# ML estimates for real and hypothetical materials

Within ML-HSE06 + spin-orbit coupling, the InxGa1−xP (x = 0.9375)/Hg0.0625Zn0.1875Cd0.75S heterojunction (substrate: MgS(110)) (remark: this method failed a lab check) is found to have a hole barrier from the first layer into the second of 1.03 eV.

the In0.6875Ga0.3125As0.5625P0.4375/Zn0.6875Cd0.3125Se0.75Te0.25 heterojunction (substrate: InP(001)) was studied in ML-HSE06 + spin-orbit coupling (remark: this method failed a lab check), where its hole barrier from the first layer into the second equals 0.32 eV.

the GaAs0.625P0.125Sb0.25/InxAl1−xAs (x = 0.5625) heterojunction (substrate: In0.375Ga0.625As(001)) was studied in ML-HSE06 + spin-orbit coupling (remark: this method failed a lab check), where its hole barrier from the first layer into the second equals 0.44 eV.

Within ML-HSE06 + spin-orbit coupling, the AlxGa1−xAs (x = 0.625)/InxGa1−xAs (x = 0.0625) heterojunction (substrate: Ge(110)) (remark: this method failed a lab check) is found to have a hole barrier from the first layer into the second of -0.39 eV.

Within ML-HSE06 + spin-orbit coupling, the CdTe/InxAl1−xSb (x = 0.9375) heterojunction (substrate: CdTe(001)) (remark: this method failed a lab check) is found to have a hole barrier from the first layer into the second of -0.66 eV.

Within ML-HSE06 + spin-orbit coupling, the Ge/AlxGa1−xP (x = 0.6875) heterojunction (substrate: GaAs(001)) (remark: this method failed a lab check) is found to have a hole barrier from the first layer into the second of 1.33 eV.

In0.75Ga0.25Sb/In0.5Al0.5Sb on InAs0.1875Sb0.8125(001) was studied in ML-HSE06 + spin-orbit coupling (remark: this method failed a lab check), where its hole barrier from the first layer into the second equals 0.18 eV.

the In0.3125Al0.6875As0.6875P0.3125/In0.4375Al0.3125Ga0.25As0.25P0.75 heterojunction (substrate: In0.0625Al0.8125Ga0.125As0.9375Sb0.0625(001)) was studied in ML-HSE06 + spin-orbit coupling (remark: this method failed a lab check), where its hole barrier from the first layer into the second equals 0.02 eV.

GaAs/Si on Ge(001) was studied in ML-HSE06 + spin-orbit coupling (remark: this method failed a lab check), where its hole barrier from the first layer into the second equals 0.07 eV.

the In0.1875Al0.6875Ga0.125As/Al0.3125Ga0.6875As0.9375Sb0.0625 heterojunction (substrate: GaAs0.5Sb0.5(001)) was studied in ML-HSE06 + spin-orbit coupling (remark: this method failed a lab check), where its hole barrier from the first layer into the second equals -0.35 eV.

Within ML-HSE06 + spin-orbit coupling, the InxAl1−xAs (x = 0.25)/GaAs1−xSbx (x = 0.6875) heterojunction (substrate: In0.625Al0.375As(001)) (remark: this method failed a lab check) is found to have a hole barrier from the first layer into the second of -0.84 eV.

Within ML-HSE06 + spin-orbit coupling, the Si1−xGex (x = 0.3125)/Si1−xGex (x = 0.78125) heterojunction (substrate: Ge(001)) (remark: this method failed a lab check) is found to have a hole barrier from the first layer into the second of -0.24 eV.